Approximate values from a learned model for possibly hypothetical materials (not first-principles results):

With ML-DFT-r2SCAN, we obtain for Tl4O(CO3) in P6/m (300 K) a lattice thermal conductivity of a polycrystal with 100 nm grains of 0.6 W m-1 K-1. Calculations on La2Mg2Si in I4/mmm with ML-DFT-r2SCAN yield an interband ε2 at 3 eV of 11. Calculations on AgZn2AlTe4 in I-42m with ML-r2SCAN+rVV10 shifted to the HSE06 gap yield a RI at 589 nm (polarization ⊥ c) of 3.1. Calculations on MgInGaTe4 in I-4 with ML-r2SCAN+rVV10 and r2SCAN yield a maximum shear piezoelectric coefficient d of 7 pC/N.